To the reader: each result here is what a machine-learned model estimates the named functional would give, not a calculation or measurement. Some random noise has been added.

In ML-predicted r2SCAN+rVV10, the relaxed work of separation (cost per unit area of detaching the film, with the impurity on the more favourable face) associated with Pt(001) on Li-terminated LiAlO2(101) with 0.38 ML of oxygen where the two meet (remark: this method failed a lab check: a work of adhesion's change between two substrates) is 1.0 J m⁻².
According to ML-predicted r2SCAN+rVV10, the relaxed work of adhesion for a layer of Ru(0001) on a substrate of C-terminated W2C(110) with 3.3 atoms of boron per square nanometre sandwiched between them (remark: this method has passed no lab check, and failed one on pairs that react) equals 4.3 J m⁻².
In the ML-predicted r2SCAN+rVV10 description of a film of Ir(111) on BaO-terminated BaSnO3(001) with a sheet density of 9.8e14 sulfur atoms per cm² at the interface (remark: this method failed a lab check: a work of adhesion's change between two substrates), the relaxed separation energy per unit area is 0.5 J m⁻².
The ML-predicted r2SCAN+rVV10 value of the work of adhesion (energy per area to part the interface into relaxed surfaces, leaving the impurity where the energy is lower) for the Co(0001)/SrO-terminated SrTiO3(001) boundary decorated with an amount of oxygen equivalent to 0.40 ML (remark: this method failed a lab check: a work of adhesion's change between two substrates) is 0.76 J m⁻².
In this work, the relaxed work of adhesion for an overlayer of Ag(001) on MoB2(10-14) with fluorine at an areal density of 8.6 nm^-2 at the buried interface (remark: this method has passed no lab check, and failed one on pairs that react) at the ML-predicted r2SCAN+rVV10 level is 1.1 J m⁻².
The ML-predicted r2SCAN+rVV10 number for the relaxed work of adhesion of CoSi(001) covered first with a sheet density of 5.2e14 aluminum atoms per cm² and then with TiN(001) (remark: this method has passed no lab check, and failed one on pairs that react) is about 1.81 J m⁻².
The ML-predicted r2SCAN+rVV10 functional places the work of adhesion (energy per area to part the interface into relaxed surfaces, leaving the impurity where the energy is lower) for the Pt(111)/O-terminated PtCoO2(0001) interface after the addition of 4.2e14 chromium atoms per square centimetre (remark: this method has passed no lab check, and failed one on pairs that react) at about 2.5 J m⁻².
The ML-predicted r2SCAN meta-GGA work of separation (relaxed separated slabs minus the joined interface, per unit area, with the impurity on its preferred side) for Ag(111) on Mo-terminated Mo3Si(001) with carbon at 4.2 atoms per nm² between them (remark: not checked against measurements) is 1.5 J m⁻².
Our ML-predicted r2SCAN+rVV10 estimate of the work of separation after relaxation for Pd2Si(11-21) covered first with 12.2 carbon atoms per square nanometre and then with Hf(0001) (remark: this method has passed no lab check, and failed one on pairs that react) is about 2.1 J m⁻².
The ML-predicted r2SCAN+rVV10 relaxed separation energy per unit area for a film of Sn(100) on TiN(001) with 1/2 ML of boron at the interface (remark: this method has passed no lab check, and failed one on pairs that react) is 1.40 J m⁻².
[ML-predicted r2SCAN meta-GGA] The relaxed work of separation (cost per unit area of detaching the film, with the impurity on the more favourable face) for the interface between Pt(001) and Pd2Si(11-21) containing a sheet density of 9.4e14 nitrogen atoms per cm² (remark: not checked against measurements) is about 1.1 J m⁻².
The ML-predicted r2SCAN meta-GGA number for the film-substrate work of separation (including relaxation, with the impurity remaining on the surface where it is more stable) of Sn(100) on Ta2O5(100) with sulfur impurities at 1.2e15 cm⁻² between them (remark: not checked against measurements) is about 0.3 J m⁻².
